# Surrogate-model predictions for real and hypothetical materials (not calculations)

ML-r²SCAN predicts that the Sr-La-Ga-Au compound Sr3La3GaAu7 (space group P3) has a bandwidth of hyperbolic dispersion of 0.000 eV.
ML-r²SCAN predicts that Al2In9Ru2PtW18 (space group P4/mmm) has a bandwidth of hyperbolic dispersion of 0.000 eV.
ML-r²SCAN gives the Y-Rh-In compound YRh6In5 (space group Cmmm) a bandwidth of hyperbolic dispersion of 0.000 eV.
ML-r²SCAN predicts that AlSiAgPt4O (space group P3m1) has a bandwidth of hyperbolic dispersion of 0.016 eV.
ML-r²SCAN gives the Mg-Ag-Al compound MgAg6Al3 (space group P21/m) a bandwidth of hyperbolic dispersion of 0.000 eV.
ML-r2SCAN+rVV10 predicts that TaMn2Se2S (space group P21/m) has a bandwidth of hyperbolic dispersion of 0.068 eV.
ML-r²SCAN gives YMgZnInPt (space group I4mm) a bandwidth of hyperbolic dispersion of 0.000 eV.
ML-r²SCAN predicts that Al3Fe3Co2Ni (space group P3m1) has a bandwidth of hyperbolic dispersion of 0.000 eV.